ML-r²SCAN+rVV10 predicts that amorphous N64Nb36 at 2.598 g/cm³ (remark: a learned potential made the glass) has an E<sub>form</sub> of -1.0 eV per atom. ML-r²SCAN+rVV10 predicts that a-Te<sub>42</sub>Se<sub>30</sub>Sb<sub>28</sub> (remark: a learned potential made the glass) has an E<sub>form</sub> of 0.0 eV per atom. ML-r²SCAN+rVV10 predicts that amorphous Si66Zr19Mg15 oxynitride with 44% N (remark: a learned potential made the glass) has an E<sub>form</sub> of -2.2 eV per atom. ML-r²SCAN+rVV10 gives a-SiZrON (36.2 at.% Si, 1.1 at.% Zr, 38.9 at.% O and 23.8 at.% N) (remark: a learned potential made the glass) an E<sub>form</sub> of -2.2 eV per atom. ML-r²SCAN+rVV10 predicts that a-La<sub>0.57</sub>Ca<sub>0.43</sub>O<sub>0.83</sub>N<sub>0.31</sub> (remark: a learned potential made the glass) has an E<sub>form</sub> of -2.7 eV per atom. ML-r²SCAN+rVV10 gives amorphous Ag14Hf16Se46S24 (remark: a learned potential made the glass) an E<sub>form</sub> of -0.6 eV per atom. ML-r²SCAN+rVV10 gives amorphous Al39Ba30Hf23Si8 oxide (remark: a learned potential made the glass) an E<sub>form</sub> of -3.4 eV per atom. ML-r²SCAN+rVV10 predicts that a-ZnO-B<sub>2</sub>O<sub>3</sub>-WO<sub>3</sub> (19.8 mol% B<sub>2</sub>O<sub>3</sub> and 7.2 mol% WO<sub>3</sub>, balance ZnO) (remark: a learned potential made the glass) has an E<sub>form</sub> of -2.0 eV per atom. ML-r²SCAN+rVV10 gives amorphous Hf63Al28Mg5La4 oxynitride with 40% N (remark: a learned potential made the glass) an E<sub>form</sub> of -2.7 eV per atom. ML-r2SCAN gives amorphous W<sub>89</sub>P<sub>6</sub>La<sub>5</sub> alloy (remark: a learned potential made the glass) an E<sub>form</sub> of 0.4 eV per atom. ML-r²SCAN+rVV10 gives a-TiO<sub>2</sub>-ZrO<sub>2</sub>-B<sub>2</sub>O<sub>3</sub>-In<sub>2</sub>O<sub>3</sub> (37 mol% ZrO<sub>2</sub>, 8.1 mol% B<sub>2</sub>O<sub>3</sub> and 7.5 mol% In<sub>2</sub>O<sub>3</sub>, balance TiO<sub>2</sub>) (remark: a learned potential made the glass) an E<sub>form</sub> of -3.2 eV per atom. ML-r²SCAN+rVV10 gives amorphous Ta52Hf19Zr15Al14 oxide (remark: a learned potential made the glass) an E<sub>form</sub> of -3.3 eV per atom.